{"formula": "monoclinic K3Ca2PaO6", "sg": "#12", "xc": "ML-r2SCAN meta-GGA", "electronic band gap at the r2SCAN level without SOC [eV]": 3.89}
{"formula": "tetragonal C23H13NO2", "sg": "#82", "xc": "ML-r2SCAN meta-GGA", "electronic band gap at the r2SCAN level without SOC [eV]": 2.58}
{"formula": "rhombohedral TlLi3F4", "sg": "#167", "xc": "ML-r2SCAN meta-GGA", "electronic band gap at the r2SCAN level without SOC [eV]": 4.45}
{"formula": "tetragonal ordered Bi2Se1.5S1.5", "sg": "#107", "xc": "ML-r2SCAN meta-GGA", "electronic band gap at the r2SCAN level without SOC [eV]": 0.86}